# Properties predicted by machine learning for possibly hypothetical materials

At the ML-r2SCAN level, LaFeCo2Si4 (P-3, No. 147) shows a max. plasma freq. of 2.38 eV.

At the ML-r²SCAN shifted to the HSE06 gap level, K2Ba2Ga2TeSeO12 (P-1, No. 2) shows an energy at which direct absorption first reaches 10 per micrometre of 5.32 eV.

At the ML-r²SCAN+U and HSE06 level, GdIn2GaB4O12 (P21, No. 4) shows a refractive index of 1.81.

According to ML-r²SCAN+rVV10 shifted to the HSE06 gap, SrZrGeO5 (C2/c, No. 15) has a n(0) of 1.85.